Learned estimates of DFT results for real and hypothetical materials:

ML-DFT-r2SCAN gives Sc7AgS5 (space group Cmcm) a plasma frequency of 2.58 eV.

ML-DFT-r2SCAN gives BeNb2O8Ti (space group P2) (temperature: 300) a mean lattice thermal conductivity with one isotope of each element at 300 K by the Boltzmann equation in r2SCAN of 4.6 W/(m K).

ML-r2SCAN+rVV10 predicts that orthorhombic AlInN2(100) [wurtzite (11-20)] on monoclinic LaNbO4(010) (remark: this method failed a lab check) has a work of separation of 2.10 J/m².

ML-r2SCAN+rVV10 with HSE06 band edges predicts that Ta(110) in contact with YPO4(100) has an electron barrier of 3.20 eV.

ML-r2SCAN+rVV10 gives amorphous Ta48Ti28Ga24 oxide (remark: a learned potential made the glass) a formation energy of -2.89 eV/atom.

ML-r2SCAN+rVV10 gives a-Ge–Sb–P (21 at.% Ge, 40 at.% Sb and 39 at.% P) (remark: a learned potential made the glass) a Young's modulus of 39.1 GPa.

ML-DFT-HSE06 predicts that a tungsten dopant on a tantalum site (W_{Ta}) in LaTaO4 (lanthanum tantalate) (space group P21/c) (remark: further charges may be stable) has a transition level above valence band (0/-1) of 4.14 eV.

ML-r2SCAN+rVV10 predicts that Ga4In6O18Sn7(0001) surface (space group P-3) has a surface energy of 0.20 J/m2.

ML-DFT-HSE06 gives Co4La2RhSb3 (space group P-4m2) an estimated band gap of 0.00 eV.

ML-HSE06 with spin–orbit coupling predicts that In0.1875Al0.8125As/In0.25Al0.75P on GaAs(001) (remark: this method failed a lab check) has a hole barrier from the first layer into the second of 0.47 eV.

ML-r2SCAN+rVV10 gives amorphous Te89Al11 oxynitride with 33% N (remark: a learned potential made the glass) a Young's modulus of 49.0 GPa.

ML-r2SCAN+rVV10 predicts that Bi3C2Hf2In2Pd4Sc3 (space group I-4m2) has a shear modulus of 54 GPa.

ML-r2SCANh gives O40PSr24Ti7 (space group I-4m2) a formation energy of -3.18 eV/atom.

ML-r2SCAN+rVV10 with HSE06 band edges gives the rhombohedral CdCl2(0001)/mullite-type Bi2Al4O9(100) heterointerface a valence offset (film less substrate) of -3.19 eV.

ML-r2SCAN+rVV10 predicts that a-Ti–As–Se (45 at.% Ti, 25 at.% As and 30 at.% Se) (remark: a learned potential made the glass) has a Young's modulus of 73 GPa.

ML-r2SCAN on a learned potential's paths predicts that N migration by the vacancy mechanism in NaNbN2 (space group R-3m) (charge: -3, path: the easiest) has a migration barrier of 1.50 eV.